Estimated by a model fitted to DFT

{"formula": "Pm-3m FeNi3(110) on Fm-3m HgF2(111)", "xc": "surrogate r²SCAN+rVV10", "remark": "this method failed a lab check: work of separation", "W_sep [J/m^2]": 2.57}